Estimated by a model fitted to DFT

formula  symmetry  case  theory  remark  ε(+1/0) referenced to the valence band edge [eV]
monoclinic HfO2  P21/c  Li_Hf-H_i complex  surrogate HSE06  shallow levels aren't counted  0.77